Surrogate-model predictions

hexagonal GaN, Cr_i-Li_i associate / ML-estimated HSE06 / E_b ((Cr_i-Li_i)⁺ from Cr_i⁰ + Li_i⁺, positive if bound): 0.43 eV
Al2O3 (space group R-3c), S_i migration, corundum, neutral / ML-r2SCAN / migration barrier: 1.49 eV
In2O3 (space group Ia-3), I_i migration, bixbyite, +3 charge state / ML-predicted r2SCAN / migration barrier: 1.53 eV
monoclinic HfO2, K_Hf-H_i associate / ML-HSE06 / E_b (E_F = E_v + E_g/2, positive if bound): 1.24 eV